A fitted model's guesses for known or invented materials (not first-principles results):

## ZnRu2O8 in P1
ML-r2SCAN+rVV10 results
maximum local magnetic moment: 0.39 Bohr magnetons

## CoTiNb2O8 in C2
ML-r2SCAN+U+rVV10 results
maximum local magnetic moment: 2.58 Bohr magnetons